Estimates, from a fitted model

# ML-estimated volume per atom [Å³]; ML-estimated melting point [kelvin]; ML-estimated Debye temperature [K]; ML-estimated formation enthalpy [eV/atom]
Ba3Na3GaAs4: 29.3 1345 225 -0.92
DyAgOSe: 18.08 1684 249 -2.11
Ce7Ge10N8 (Cmmm): 17.44 1686 356 -1.03
Ho3InNi: 24.8 1237 211 -0.49
In2Ga(AsO4)3: 12.53 1361 398 -1.71
Ni3H4 (Ia-3d): 6.42 938 554 -0.01
Sm2Pr2Ta2O3: 19.26 1931 264 -1.98
Ca2CuI2O2 (I4/mmm): 21.5 1229 216 -2.04
RbLi1.98K0.02N3H6: 10.57 583 374 -0.42
BaGaBO4 (Pnma): 13.88 1636 369 -2.83
K20Ge3Sn8O12: 26.5 941 229 -1.23
K3Na3Ti2F12: 14.94 1039 362 -3.33
BaH3Ni: 11.98 1077 327 -0.45
ScInBi2O6: 13.87 1601 341 -2.01
Gd2OCl4: 22.0 1183 238 -2.96
H7C4N5Se2: 11.71 393 219 0.11
LaSe0.75S0.25: 26.9 2299 237 -2.26
RuI3O9 (P2_1/c): 14.76 703 244 -0.42
Ge0.6Sn0.4: 27.0 761 278 0.02
PbHf0.6Ti0.4Fe0.009O3: 13.51 1523 299 -2.64
Ba3Zn2(BrO2)2: 20.8 1396 237 -2.49
Ni4Te6Cl6O13: 17.14 984 260 -1.12
H9PdC3SFO: 9.96 387 254 -0.41
GdHfPd: 22.3 1585 195 -0.63